These calculated values have been blurred a little, so none is exact

Task: estimate the approximate hybrid DFT (HSE06) result for the hydrogen–carbon complex (H_i–C_As) in CuAu-I ordered GaInAs2 (atomically ordered alloy).
Answer: binding energy for C_As′ + H_i^• ⇌ (C_As-H_i)^× (positive means attraction) 1.65 eV

Q: What does approximate hybrid DFT (HSE06) give for the tin–nitrogen complex (SnSi–NO) in α-quartz SiO2?
A: The (0/+1) CTL below the CBM is 5.69 eV.

Q: What does approximate hybrid DFT (HSE06) give for the zirconium–hafnium complex (ZrAl–HfAl) in wurtzite AlN in P63mc?
A: The binding energy for Hf_Al^• + Zr_Al^• ⇌ (Hf_Al-Zr_Al)^•• (positive means attraction) is -0.26 eV.

Task: estimate the approximate hybrid DFT (HSE06) result for the nitrogen–nitrogen complex (NO–NO) in rutile GeO2.
Answer: (-1/0) CTL above the VBM 2.36 eV

Task: estimate the approximate hybrid DFT (HSE06) result for Hf on Al's site next to Zn on Al's site in α-Al2O3 in R-3c.
Answer: binding energy for Hf_Al^• + Zn_Al′ ⇌ (Hf_Al-Zn_Al)^× (positive means attraction) 0.56 eV

Q: What does approximate hybrid DFT (HSE06) give for the oxygen–oxygen complex (O_i–O_i) in bixbyite In2O3?
A: The binding energy for O_i^× + O_i^× ⇌ (O_i-O_i)^× (positive means attraction) is 0.37 eV.

Task: estimate the approximate hybrid DFT (HSE06) result for the nitrogen–carbon complex (N_i–C_i) in 4H-SiC (remark: N_i can rearrange into a lower defect).
Answer: binding energy for C_i^• + N_i^× ⇌ (C_i-N_i)^• (positive means attraction) 4.11 eV

Q: What does approximate hybrid DFT (HSE06) give for the magnesium–magnesium complex (MgHf–MgHf) in monoclinic ZrHfO4 in Pc (atomically ordered alloy) (remark: the host may rearrange around Mg_Hf–Mg_Hf(-2))?
A: The binding energy for Mg_Hf′ + Mg_Hf′ ⇌ (Mg_Hf-Mg_Hf)′′ (positive means attraction) is 1.06 eV.

Task: estimate the approximate hybrid DFT (HSE06) result for Hf on Zr's site next to a vacancy of O in monoclinic ZrO2 in P21/c.
Answer: binding energy for Hf_Zr^× + V_O′ ⇌ (Hf_Zr-V_O)′ (positive means attraction) 0.46 eV

Task: estimate the approximate DFT (r2SCAN) result for Cr migration by the interstitial mechanism in BN in F-43m (zinc-blende, charge +2, unpaired electrons: 2).
Answer: migration energy (Em) for three-dimensional transport 2.07 eV

Q: What does approximate hybrid DFT (HSE06) give for N on S's site next to Ta on W's site in 2H-WS2 in P63/mmc?
A: The binding energy for N_S^× + Ta_W′ + h⁺ ⇌ (N_S-Ta_W)^× (positive means attraction) is 0.11 eV.

Q: What does approximate hybrid DFT (HSE06) give for the vacancy–rhenium complex (VW–ReW) in 2H-WSe2 in P63/mmc (remark: at or just beyond a band edge in HSE06)?
A: The (0/+1) CTL above the VBM is -0.25 eV.

Q: What does approximate hybrid DFT (HSE06) give for a vacancy of Sr next to interstitial H in tetragonal SrTiO3 in I4/mcm (remark: sensitive to the host's soft mode; the perfect host can distort, which the reference lacks; the host may rearrange around v_Sr–H_i(+1))?
A: The (-1/+1) CTL above the VBM is 0.52 eV.

Q: What does approximate hybrid DFT (HSE06) give for B on Si's site next to B on Si's site in Si2N2O in Cmc21 (remark: the host may rearrange around B_Si–B_Si(+1); the host may rearrange around B_Si–B_Si(0))?
A: The (0/+1) CTL below the CBM is 6.09 eV.

Q: What does approximate hybrid DFT (HSE06) give for the zinc–nitrogen complex (ZnSn–NO) in tetragonal rutile SnO2?
A: The (0/+2) CTL above the VBM is 1.76 eV.

Task: estimate the approximate DFT (r2SCAN) result for V_Co-mediated Mg_Co diffusion in hcp Co in P63/mmc.
Answer: migration energy (Em) for three-dimensional transport 1.24 eV